Machine-learning estimates, not calculations

estimated HSE run on ferroelectric orthorhombic hafnia, complex formed by interstitial nitrogen and selenium substituting for oxygen finished: E_bind (positive = bound) for (Se_O-N_i) (q = +4) from Se_O (q = +2) + N_i (q = +2) = -0.02 eV